Values estimated by a neural network.

At the ML-DFT (r2SCAN) level, the (131) surface of Bi₂SeO₆ (#64) shows a surface energy of 0.67 J/m2.

According to ML-DFT (r2SCAN), Cu5Si2 (Pmmn) has a plasma frequency of 6.76 eV.

At the ML-DFT (r2SCAN) level, CaSbSeF₉ (#31) shows a hole mass of 13.2 m_e.

At the ML-r²SCAN+rVV10 level, Pt(111) on NiSi(111) (MnP structure) (remark: this method failed a lab check) shows a work of separation of 4.11 J/m².

According to ML-r²SCAN with HSE06's shift, a-NbTeS (atomic ratio Nb:Te:S = 7:32:61) (remark: a learned potential made the glass; this method failed a lab check) has a predicted Tauc gap of 0.89 eV.

According to ML-DFT (r2SCAN), the (100) surface of FeCo₂Ga₄ (#123) has a surface energy of 1.58 J/m2.

At the ML-DFT (r2SCAN) level, MgRhGa₂ (#14) shows a plasma frequency of 2.43 eV.

According to ML-DFT (r2SCAN), HfGe₂Se₄ (#8) (temp. 300 K) has an isotopically pure lattice thermal conductivity of 2.75 W/(m K).

According to ML-DFT (r2SCAN), Zr in Rh at 800 K has a free energy of segregation to grain boundaries of -0.53 eV.

At the ML-r²SCAN+U level, LaCoSeO₆ (#149) shows a hole mass of 6.8 m_e.

According to ML-DFT (r2SCAN), Ca3ZnSe4 (P-43m) has an electronic permittivity of 4.17.

According to ML-r²SCAN on a learned potential's paths, diffusion of interstitial Sn in Zr₃Sn₃C (#227) (path: the easiest) has a migration barrier of 0.51 eV.

At the ML-r²SCAN+rVV10 with HSE06 band edges level, Tb substituting for Cd in CdCaSe₂ (#122) (at the allowed chemical potentials that minimize its formation energy) (remark: further charges may be stable) shows a formation energy with Fermi level in mid gap of 0.61 eV.

According to ML-r²SCAN+U and HSE06, MgMo₂O₅ (#63) has a static permittivity of 12.3.

According to ML-hybrid DFT (HSE06), Sb substituting for Sn in Sn₅TeS₄ (#62) (remark: further charges may be stable) has a transition level above valence band (+1/0) of 0.95 eV.

At the ML-r²SCAN+rVV10 level, the (111) surface of NH₄ZnF₃ (#43) shows a surface energy of 0.50 J/m2.

According to ML-HSEsol, RaSrTe₂ (#51) (remark: without LO-TO splitting) has a top optical phonon of 128 cm-1.

According to ML-hybrid DFT (HSE06), Ba₂Zn₇(AsO₄)₆ (#11) has an electronic permittivity of 3.04.

At the ML-r²SCAN+rVV10 with HSE06 band edges level, MgO (001) covered by Mo (110) shows an electron barrier of 3.05 eV.

At the ML-r²SCAN, quasi-harmonic to first order level, Zn2VIO7 (Pc) shows a mean linear thermal expansion at 300 K by r2SCAN of 9.8 10⁻⁶/K.

At the ML-r²SCAN+rVV10 with HSE06 band edges level, cubic KZnF₃ (110) on tetragonal Ga₂AsP (100) [zincblende (110)] shows a valence offset (film less substrate) of -4.31 eV.

At the ML-DFT (r2SCAN) level, Rb₄Nb₃As₆P₃₆Rh₆ (#15) shows a predicted band gap of 0.00 eV.

According to ML-hybrid DFT (HSE06), Se substituting for Br in HoTeBr (#59) (remark: further charges may be stable; 4f levels left out) has a transition level above valence band (0/-1) of 0.27 eV.

According to ML-DFT (r2SCAN), the (10-12) surface of FeNi₆Cu (#187) has a surface energy of 2.32 J/m2.